# Predictions of a model fitted to DFT for materials that may not exist (not calculations)

Q: What does ML-DFT (PBEsol) give for the (310) face of Bi2 O5 Ti1 (space group Cmc2_1, #36)?
A: The valence band maximum below the vacuum level is 6.70 eV.